ML estimates (not calculations)

ML-r2SCAN+rVV10 gives Mo(110) in contact with LaB$_{6}$(111) (calcium hexaboride type) (remark: this method failed a lab check) a work of separation W$_{sep}$ of 3.20 J/m^2.
ML-DFT (PBEsol) predicts that the (100) facet of Ca$_{3}$Al$_{15}$Si$_{2}$Pd$_{4}$Pt$_{10}$ (space group Imm2) has a surface energy σ of 1.34 J/m^2.
ML-r2SCAN+rVV10 gives TiN(001) in contact with SrMoO$_{4}$(112) (scheelite type) (remark: this method failed a lab check) a work of separation W$_{sep}$ of 0.90 J/m^2.
ML-hybrid DFT (HSE06) predicts that LiCuSn2Pb3 (space group R3m) has a formation energy of -0.02 eV/atom.
ML-DFT (r2SCAN) gives amorphous Co$_{66}$Hf$_{12}$In$_{22}$ (remark: a learned potential made the glass) a ΔE$_{form}$ of 0.09 eV/atom.
ML-DD-RSH-CAM predicts that substitutional N on the Te site in kesterite Ag$_{2}$ZnSnTe$_{4}$ (remark: further charges may be stable) has an E(0/-) - E$_{VBM}$ of 0.02 eV.
ML-r2SCAN, quasi-harmonic to first order gives NbMoTe$_{4}$ (space group Pm) a r²SCAN orientation-averaged coefficient of linear thermal expansion at 300 K of 11.7 ppm/°C.
ML-DFT (r2SCAN) predicts that the (001) facet of zirconium (Zr) (space group P4$_{2}$/mnm) has an E$_{vac}$ − E$_{F}$ of 3.64 eV.
ML-r2SCAN+rVV10, quasi-harmonic to first order predicts that BaPb$_{2}$Sb$_{2}$ (space group C2/c) has a r²SCAN orientation-averaged coefficient of linear thermal expansion at 300 K of 14.3 ppm/°C.
ML-DFT (r2SCAN) gives MnTi on amorphous SiO2 (remark: a learned potential made the glass) a work of adhesion W$_{ad}$ for rigid separation of 2.62 J/m^2.
ML-DFT (r2SCAN) gives the (114) surface of Pd5Au7 (space group I-4m2) a surface energy σ of 1.24 J/m^2.
ML-r2SCAN+rVV10 predicts that the (10$\bar{1}$7) facet of La$_{2}$SN (space group R$\bar{3}$m) has an E$_{vac}$ − E$_{F}$ of 2.35 eV.